Values estimated by a neural network for known or invented materials (not first-principles results):

Compound & Symmetry & Theory & Cohesive energy [eV/atom] \\
\hline
orthorhombic NiMnV$_4$O$_{12}$ & Cmc2$_1$ & ML-r2SCAN+rVV10 & 5.75 \\